Estimates, from a fitted model

# ML-estimated thermal conductivity [W/m·K]
Ho₁.₉₇V₀.₀₃O₃ | 6.9
CaTcSe₃ | 1.76
P₃HO₇ | 3.38
Ta₄GeTe₄ | 1.55
VMnS₃ | 2.48
P₂Fe₃Se₈ | 3.30
KEr(WO₄)₂ | 2.92
NaPrSe₂ | 2.26
Ba0.5Sr0.5F2 | 3.56
TlBiO₁.₄S₀.₆ | 0.96
MgGeP2Yb0.0092La0.0108O0.03 | 12.3
Hg₂Sc₂S₅ | 1.35
CdPdSb | 39.2
ZrLa₂O₅ | 3.22
BeSiAs₂ | 63
InTe₃S | 0.63
CuP₁.₉As₀.₁ | 2.59
Nb₄GeTe₄ | 1.21
Eu₃Gd₅O₁₂ | 3.58
Si₀.₉₇Sn₀.₀₃ | 39.6
Fe2GeO5 | 6.9
K₃HgCl₅ | 0.72
Ba₁.₅₈La₀.₀₀₁F₁.₄₂ | 22.0
CaZn₂Bi₂ | 2.09